Estimated by a model fitted to DFT

ML-HSE06 gives diffusion of interstitial Cr in InP (indium phosphide) (q=+3) a migration barrier of 1.51 eV.
ML-estimated HSE06 predicts that a Se–Cu defect pair (Se$_{\mathrm{Si}}$–Cu$_{\mathrm{i}}$) in Si (silicon) has an E$_{b}$ for Fermi level at the conduction band minimum (positive if bound) of 0.78 eV.
ML-predicted HSE06 gives a Te–Ti defect pair (Te$_{\mathrm{N}}$–Ti$_{\mathrm{Al}}$) in AlN (aluminum nitride) (remark: shallow levels aren't counted) an ε(+/0) − E$_{v}$ of 4.01 eV.
ML-predicted HSE06 predicts that an Al–La defect pair (Al$_{\mathrm{Zn}}$–La$_{\mathrm{Zn}}$) in monoclinic InGaZnO$_{4}$ (IGZO) [P2/m] (an ordered alloy) has an E$_{b}$ for neutral defects (positive if bound) of -0.22 eV.
ML-estimated HSE06 gives a C–P defect pair (C$_{\mathrm{O}}$–P$_{\mathrm{O}}$) in theta-alumina [C2/m] (remark: shallow levels aren't counted) an E$_{c}$ − ε(4+/3+) of 5.91 eV.
ML-predicted r²SCAN predicts that diffusion of interstitial Ta in hexagonal SiC (silicon carbide) [P6$_{3}$mc] (4H, q=+1) has a migration barrier of 2.4 eV.
ML-predicted HSE06 gives a Nb–O defect pair (Nb$_{\mathrm{Mo}}$–O$_{\mathrm{i}}$) in 2H-molybdenum disulfide an E$_{b}$ for neutral defects (positive if bound) of 0.08 eV.
surrogate HSE06 predicts that S on O's site next to interstitial Ni in β-Ga2O3 [C2/m] has an E$_{b}$ for S$_{\mathrm{O}}^{0}$ + Ni$_{\mathrm{i}}^{+}$ ⇌ (S$_{\mathrm{O}}$-Ni$_{\mathrm{i}}$)$^{+}$ (positive if bound) of 0.11 eV.
estimated HSE06 predicts that La on Si's site next to Zn on Si's site in β-Si3N4 [P63/m] has an E$_{b}$ for La$_{\mathrm{Si}}^{+}$ + Zn$_{\mathrm{Si}}^{0}$ ⇌ (La$_{\mathrm{Si}}$-Zn$_{\mathrm{Si}}$)$^{+}$ (positive if bound) of 1.24 eV.
surrogate HSE06 gives a Fe–W defect pair (Fe$_{\mathrm{Sc}}$–W$_{\mathrm{Sc}}$) in bixbyite scandium oxide (remark: shallow levels aren't counted) an ε(3+/2+) − E$_{v}$ of 2.17 eV.
ML-predicted HSE06 predicts that As on N's site next to interstitial Cr in wurtzite GaN [P63mc] has an E$_{b}$ for As$_{\mathrm{N}}^{0}$ + Cr$_{\mathrm{i}}^{0}$ ⇌ (As$_{\mathrm{N}}$-Cr$_{\mathrm{i}}$)$^{0}$ (positive if bound) of 0.4 eV.
ML-predicted HSE06 predicts that a Te–C defect pair (Te$_{\mathrm{Ge}}$–C$_{\mathrm{i}}$) in Ge (germanium) has an E$_{b}$ for neutral defects (positive if bound) of 1.29 eV.